Zr5Bi3P (P63/mcm), (10-11) surface by ML-r2SCAN+rVV10 => surface energy 1.28 J/m2
As4 Bi1 Co2 La3 (P3m1) by ML-r2SCAN meta-GGA => formation energy -1.02 eV/atom